Q: What does ML-r²SCAN give for N6 Sc1 Ti3 Zr2 [#12]?
A: The B/G is 1.5.

Task: estimate the ML-r2SCAN+rVV10 result for CsYZn2Cl8 [R-3].
Answer: B/G 1.8

Task: estimate the ML-r²SCAN result for La3CTe [Cmcm].
Answer: B/G 1.9

Task: estimate the ML-r²SCAN result for In2 O7 Sr1 Y2 [#136].
Answer: B/G 2.5

Task: estimate the ML-r²SCAN result for La3 Mo1 N6 Zr2 [#12].
Answer: B/G 1.7

Task: estimate the ML-r²SCAN result for Pt9Ni2Sn [P4/mmm].
Answer: B/G 3.4

Q: What does ML-r2SCAN+rVV10 give for Sc1 Se6 Sm1 Y2 [#146]?
A: The B/G is 2.7.

Q: What does ML-r²SCAN give for Bi2 Sb2 Th1 [#71]?
A: The B/G is 2.2.

Task: estimate the ML-r²SCAN result for Ga4 Ir5 Zn1 [#123].
Answer: B/G 2.7

Q: What does ML-r²SCAN give for Al1 Au1 Nd1 [#77]?
A: The B/G is 2.7.

Task: estimate the ML-r²SCAN result for Ga9 Mg13 Mn2 Pd3 Si2 [#42].
Answer: B/G 1.8

Q: What does ML-r²SCAN give for Cu1 Fr1 S4 Sm2 [#63]?
A: The B/G is 1.8.

Task: estimate the ML-r²SCAN result for Au2 Bi1 Ni1 [#123].
Answer: B/G 5.2

Task: estimate the ML-r2SCAN+rVV10 result for As1 Ca1 Mg2 N1 [#123].
Answer: B/G 1.15

Task: estimate the ML-r²SCAN result for S14 Si1 Sr3 Tb6 [#194].
Answer: B/G 2.1

Task: estimate the ML-r²SCAN result for CuSi9Bi6Te2 [F-43m].
Answer: B/G 2.4

Q: What does ML-r²SCAN give for Zr5Sb2Pd2Pt3Au3 [I4mm]?
A: The B/G is 2.8.

Task: estimate the ML-r²SCAN result for Al2 Cu1 Mn1 [#123].
Answer: B/G 1.6

Q: What does ML-r²SCAN give for Cu1 Ir1 Sc2 [#123]?
A: The B/G is 2.4.

Q: What does ML-r²SCAN give for O10 Pd1 Rh2 Y2 Zr1 [#2]?
A: The B/G is 2.3.

Task: estimate the ML-r²SCAN result for Ag3 Y4 Zn1 [#25].
Answer: B/G 3.9

Task: estimate the ML-r2SCAN+rVV10 result for Sb3 Tb5 [#193].
Answer: B/G 1.7

Task: estimate the ML-r²SCAN result for B2 Mg5 [#15].
Answer: B/G 1.6

Task: estimate the ML-r²SCAN result for Pd1 Ti2 Y1 [#11].
Answer: B/G 2.9